Crystal; Space group; Functional; Result
C6H6OS4; Cc; ML-HSE; electronic permittivity 3.22
Ba(BF4)2; Fddd; ML-r²SCAN and HSE06; electronic permittivity 1.90
NiCrF(PF4); #15; ML-HSE; electronic permittivity 2.44
strontium metaniobate; #68; ML-r²SCANh; electronic permittivity 4.72
In3Ga9BiS18; #40; ML-HSE; electronic permittivity 5.73
Mg2YVN4; C2/c; ML-HSE; electronic permittivity 5.71
Zn2Zr3O8; #166; ML-r²SCANh; electronic permittivity 4.05
CaAs6ON10; #12; ML-r²SCAN; electronic permittivity by r2SCAN 4.96